At the ML-DFT-r2SCAN level, the Ba-Mg-Au compound BaMg2Au3 (space group No. 191) shows an estimated band gap of 0.00 eV. According to ML-DFT-r2SCAN, BaGeLi2S2Se2 (space group No. 2) has an εs of 10.1. At the ML-r2SCAN with HSE06's shift level, 69Al2O3–31K2O glass (mol%) (remark: a learned potential made the glass; this method failed a lab check) shows an estimated Tauc bandgap Eg of 5.01 eV. At the ML-DFT-r2SCAN level, the (101) surface of K2ZnF4 (space group Imma) shows an IP of 5.69 eV. At the ML-HSE06 + SOC level, the interface of SiSn (Sn content 3.125%) with Si0.5625Ge0.34375Sn0.09375 on Si0.25Ge0.75(001) (remark: this method failed a lab check) shows a barrier height for holes going from Si0.96875Sn0.03125 to Si0.5625Ge0.34375Sn0.09375 of -0.25 eV. At the ML-DFT-r2SCAN level, Ag3Sc3HfS8 (space group F-43m) shows an effective mass of a hole (m*h) of 0.82 m₀. At the ML-r2SCAN+rVV10 level, Cu2MgSnS4 (copper magnesium tin sulfide) (space group No. 6) shows a shear elastic modulus of 24.6 GPa. According to ML-r2SCAN+rVV10, Al4Ga2O15Si2Sn (space group No. 2) has a shear elastic modulus of 92 GPa. At the ML-r2SCAN+rVV10 level, 66.7SnO2–20.7Ga2O3–12.7In2O3 glass (mol%) (remark: a learned potential made the glass) shows an E of 126 GPa. At the ML-HSE06 + SOC level, In0.4375Ga0.5625As/GaSb on GaSb(001) (remark: this method failed a lab check) shows a barrier height for holes going from In0.4375Ga0.5625As to GaSb of -0.36 eV. According to ML-DFT-r2SCAN, Si7Se78S15 glass (remark: a learned potential made the glass) has a static k value of 7.01. According to ML-r2SCAN+rVV10, EuY2HgSe4S (space group R-3m) has an estimated band gap of 0.00 eV. According to ML-DFT-r2SCAN, the (100) Ba2HHfLuO5 surface (space group No. 28) has a surface energy of 0.96 J m⁻². According to ML-DFT-r2SCAN, the (201) surface plane of Yb-Gd-Ta-Au compound YbGd2Ta18Au3 (space group No. 200) has a work function Φ of 3.78 eV. According to ML-r2SCAN+rVV10, KAg2VO4 (potassium silver vanadium oxide) (space group No. 65) has an average electron effective mass of 1.48 m₀. At the ML-DFT-r2SCAN level, the As–Ga antisite pair in As7Ga8N (space group No. 216) (charge: 0) shows a ΔE for site exchange of a nearby atom pair of 2.19 eV.